## Pbcn V2C(111)/I4/m Ba2CaWO6(101) Schottky contact, coincidence cell 3
ML-r2SCAN+rVV10 with HSE06 band edges results
remark: this method failed a lab check
electron barrier: 0.3 eV